Estimates, from a fitted model

For each compound: ML-estimated formation enthalpy [eV/atom]; ML-estimated hardness [GPa]; ML-estimated bulk modulus [gigapascals]; ML-estimated total thermal conductivity [W/(m K)]
Na2Ca0.03Mg0.97F4: -3.4 1.93 57 4.19
YbMg3Zn6HO10: -2.3 6.3 120 5.2
SmFO: -4.2 5.7 130 4.87
CuTl2: 0.09 1.16 50 35.9
Cu5In: -0.03 3.70 120 126
Pd4Rh: 0.03 0.79 190 61
PtP: -0.57 8.5 190 19.7
Dy2SeO4 (P2/c, No. 13): -2.9 5.7 100 2.09
Cs4Ga3SbBr10Cl6: -1.5 0.76 11 0.333
Ba2Ti3O8: -3.4 7.0 120 2.32
Ga6Re2Ni3S19: -0.66 3.79 40 3.36
Gd4CoSe8O17: -1.8 3.86 52 1.69
Ba3Ga2O6: -2.7 5.1 90 1.97
TlIn: -0.03 0.203 34 51
ZnIr: -0.23 3.20 220 89
Rh2WO6: -1.5 12.0 240 9.2
Ag0.6Na0.4CoO2.06: -1.2 7.1 150 5.8
RbIn(SO4)2: -1.8 2.57 27 2.34
SmBiO3: -2.5 4.92 80 1.33
TiZn11: -0.13 3.89 90 32.2
YbO3Rh: -2.3 11.8 200 5.6
Ca2InSbO6: -2.5 8.6 160 3.83
Co9Se8: -0.33 3.51 80 5.7
CeSi3: -0.54 4.53 90 18.0